Compound  Symmetry  System  Functional  Remark  Result
Fm-3m Al(110) on C2/c Lu2SiO5(11-1)  -  -  ML-r²SCAN+rVV10 with HSE06 band edges  this method failed a lab check  Schottky barrier to the conduction band 1.60 eV
AgNbO₃/K₀.₅Ag₀.₅Ta₀.₅Nb₀.₅O₃ heterostructure, strained to SrTiO₃ (001)  -  -  an ML model of a dielectric-dependent hybrid+SOC  this method failed a lab check  valence band offset Ev(first layer) − Ev(second layer) 0.51 eV
amorphous La55Si26P19  -  -  ML-r2SCAN  a learned potential made the glass  mass density 5.49 g/cc
Li₂O₄PtSi  Pc, no. 7  -  ML-HSE06  -  ε_inf 3.60
PbHf0.25Ti0.75O3/CaSnO3 on AgNbO3(001)  -  -  an ML model of a dielectric-dependent hybrid+SOC  this method failed a lab check  valence band offset Ev(first layer) − Ev(second layer) 1.82 eV
Al₀.₈₃W₀.₁₁Ta₀.₀₆O₁.₇₂ glass  -  -  ML-r²SCAN+rVV10  a learned potential made the glass  mass density 4.29 g/cc
ZnGaGe2  P4mm  -  ML-r2SCAN  -  plasma frequency ωp 8.06 eV
gallium fluoride (GaF)  Pbcm, no. 57  (1 0 0) face  ML-r²SCAN+rVV10  -  IP 4.83 eV
In₀.₅₆₂₅Al₀.₀₆₂₅Ga₀.₃₇₅As/In₀.₁₈₇₅Al₀.₈₁₂₅As₀.₁₈₇₅Sb₀.₈₁₂₅ heterostructure, strained to In₀.₃₇₅Ga₀.₆₂₅As (001)  -  -  ML-HSE06+SOC  this method failed a lab check  conduction band offset Ec(second layer) − Ec(first layer) 0.72 eV
yttrium magnesium tungsten nitride (YMg₄WN₅)  P321, no. 150  (101̄2) face  ML-r²SCAN+rVV10  -  IP 2.98 eV
Cr₄KPb₂Rb₃S₁₂  C2/m, no. 12  -  ML-r2SCAN  -  predicted E_gap 1.17 eV
amorphous Ta0.6Si0.4O2.3 on InGaAs2  -  -  ML-r²SCAN with hybrid band edges  a learned potential made the glass; this method failed a lab check  electron injection barrier 2.37 eV
AsAuLi₃N₂P₃S₆  P4/mmm, no. 123  -  ML-r2SCAN  without LO-TO splitting  highest phonon wavenumber at q = 0 (without LO–TO splitting) 1054 cm^-1
amorphous Si55Mg37Mo8 oxide  -  -  ML-r2SCAN  a learned potential made the glass  εs 6.74
Cd₃GaLi₃P₄Si  Cc, no. 9  P-site vacancy  ML-HSE06  further charges may be stable  E(0/-) - E_VBM 0.81 eV
amorphous SiO2/HfO2 with an oxide layer of 75% Bi and 25% Gd  -  -  ML-r2SCAN  a learned potential made the glass; this method failed a lab check; the HfO2 is largely crystalline  gate threshold voltage shift -0.667 V
Se₀.₄₆Ge₀.₃₉Si₀.₁₅ glass  -  -  ML-r2SCAN  a learned potential made the glass  εs 15.1
tantalum zinc hydride (Ta₂Zn₂H₃)  Pbam, no. 55  -  ML-r2SCAN  -  bulk modulus K 164 GPa
Ca₄Cr₂NbO₁₂Ta  R3̄m, no. 166  -  ML-r²SCAN+U  -  average linear thermal expansion coefficient at 300 K 8.2 10⁻⁶/K
CsLu(O2)2  I41/a  -  ML-r2SCAN  -  me* 1.35 mₑ
Zr8Nb2C5N5  R3m  -  ML-r2SCAN  -  bulk modulus K 264 GPa
neodymium protactinium oxide (NdPaO₄)  I4/mcm, no. 140  neutral O-site vacancy, O-rich chemical potentials  ML-r²SCAN+U  -  E_f 5.95 eV
copper manganese oxide (Cu₃MnO₃)  P1̄, no. 2  -  ML-PBEsol+U  -  static dielectric constant κ 13.7
indium iridium silicide (In₂Ir₃Si)  P3̄1m, no. 162  (0001) face  ML-r2SCAN  -  E_surf 1.31 J m-2